According to ML-hybrid DFT (HSE06), a V4TaY6Si2O22(-121) slab (P-1) (from the bulk band edges) has a valence band maximum below the vacuum level of 5.16 eV. According to ML-DFT (r2SCAN), the (110) surface of Zr4AlS2 (Cmcm) has a r2SCAN-calculated oxygen adsorption energy ΔE_O of -3.06 eV. According to ML-hybrid DFT (HSE06), ZnScGaO4 (zinc scandium gallium oxide) (R3m) has an electronic dielectric constant of 3.75. At the ML-r2SCAN+rVV10 level, tungsten(110) bonded to corundum-structured gallium oxide (01−12) (remark: this method failed a lab check) shows a work of separation of 2.49 J/m2. According to ML-DFT (r2SCAN), EuAl2S4 (europium thioaluminate) (Cccm) has an ε_elec from r2SCAN of 4.74. According to ML-r2SCAN with HSE06 band edges, a Pm atom occupying a Hg lattice site in Cd2HgSe3 (cadmium mercury selenide) (Fdd2) (at the defect's most favorable μ limit) (remark: further charges may be stable) has a formation energy (EF = Eg/2) of 0.78 eV. At the ML-r2SCAN+rVV10 with HSE06 band edges level, Ia-3 In2O3(110) on P21/c Pb2O3(100) shows an Ev(film) - Ev(substrate) of -0.81 eV. At the ML-DFT (r2SCAN) level, LiPF6 (lithium hexafluorophosphate) (R-3) shows an ε_elec from r2SCAN of 1.90. According to ML-DFT (r2SCAN), In7O12 (indium oxide) (R-3) (remark: without LO-TO splitting) has a highest-frequency Γ mode without LO–TO splitting of 683 cm-1. At the ML-DFT (r2SCAN) level, Tm3O4F (C2/c) shows an ε_elec from r2SCAN of 3.52. According to ML-hybrid DFT (HSE06), Ru on Si's site in Ca2SiO4 (Pnma) (remark: further charges may be stable) has a (0/+1) thermodynamic transition level above the valence band edge of 2.58 eV. According to ML-r2SCAN+rVV10, CaAlC2 (calcium aluminum carbide) (P-1) has a mh of 0.68 m0. According to ML-DFT (PBEsol), NbTi2 intermetallic (P-6m2) has a shear modulus of elasticity of 37.7 GPa. According to ML-DFT (r2SCAN), Hf3Rh2Ir intermetallic (P-3m1) has a compression modulus of 197 GPa. According to ML-HSE06 + SOC, the junction between In0.4375Al0.5625As0.75Sb0.25 and GaAs1−xSbx (x = 0.5625) (substrate: In0.375Al0.625As(001)) (remark: this method failed a lab check) has an Ec(second layer) - Ec(first layer) of -0.10 eV. According to ML-r2SCAN+rVV10 with HSE06 band edges, bismuth(0001) bonded to Ca-terminated calcium stannate (010) has an electron Schottky barrier of 1.36 eV. At the ML-r2SCAN+rVV10 level, Tl2USiS4 (P2/m) shows an electron effective mass of 2.27 m0. According to ML-DFT (r2SCAN), a dilute Sn impurity in body-centered cubic molybdenum has a solution energy E_sol (elemental solute reference) of 0.58 eV. At the ML-DFT (r2SCAN) level, the (0001) surface of Th2SC (R-3m) shows a surface energy γ of 1.35 J/m2. According to ML-DFT (r2SCAN), a neutral Ir-site vacancy in Y2Ge4Ir3Pd (P4_332) (μ_Ir at the Ir-rich limit) has a formation enthalpy of 1.11 eV. According to ML-r2SCAN with HSE06 band edges, an O-site vacancy in C18H13Br3N2O (P-1) (at the defect's most favorable μ limit) (remark: further charges may be stable) has a formation energy (EF = Eg/2) of 1.14 eV. At the ML-hybrid DFT (HSE06) level, Be3As2 (beryllium arsenide) (I-42d) shows a predicted energy band gap of 1.23 eV. At the ML-DFT (r2SCAN) level, a BiSnPSe(11-20) slab (R3m) shows a surface energy γ of 0.39 J/m2. At the ML-r2SCAN+rVV10 with HSE06 band edges level, P63/mmc BN(0001) on I-42d CuInSe2(103) shows an Ev(film) - Ev(substrate) of -1.26 eV.